compound & space group & method & predicted least direct gap with spin-orbit coupling [eV] \\
\hline
YTaO4 & P2/c & ML-HSE & 6.04 \\
thallium lanthanum tungsten oxide TlLaW$_2$O$_8$ & I$\bar{4}$, tetragonal & ML-HSE & 4.46 \\
InICl$_4$ & C2/c, monoclinic & ML-HSE & 3.25 \\
lanthanum bismuth sulfide LaBi$_3$S$_6$ & P2$_1$/m, monoclinic & ML-HSE & 1.45 \\
RbKSiF$_6$ & P312, trigonal & ML-r²SCAN & 7.66 \\
francium cesium cerium sulfide Fr$_4$Cs$_2$Ce$_6$S$_{15}$ & Cmce, orthorhombic & ML-HSE & 1.65 \\
HfSnGeO$_6$ & P$\bar{3}$1c, trigonal & ML-HSE & 4.71 \\
YSc3Ge3Te12Se & P21/c & ML-r²SCAN+rVV10 & 0.49 \\
CsKLi2Te2 & P4mm & ML-r²SCAN+rVV10 & 2.54 \\
Tl$_4$SbS$_4$ & Pc, monoclinic & ML-HSE & 1.69 \\
lanthanum mercury iodide La$_2$HgI$_8$ & C2/m, monoclinic & ML-r²SCAN+rVV10 & 1.74 \\
NaAg2TaSe4 & P-42m & ML-r²SCAN+rVV10 & 2.30 \\